Surrogate-model predictions

| Formula | Symmetry | System | Functional | Result |
|---|---|---|---|---|
| zinc-blende ZnTe | - | Re_{Zn}–N_{i} | estimated DFT-HSE06 | association energy for Re_{Zn}¹⁺ + N_{i}⁰ → (Re_{Zn}-N_{i})¹⁺ (energy released on pairing) 0.49 eV |
| anatase TiO2 | I41/amd | interstitial Ni (Ni_{i}) diffusion, q = +3 | ML-DFT-r2SCAN | migration barrier 0.86 eV |